crystal & space group & theory & effective mass (holes) [m₀] \\
\hline
calcium indium sulfide (CaIn2S4) & P2_1/c & ML-r2SCAN & 2.1 \\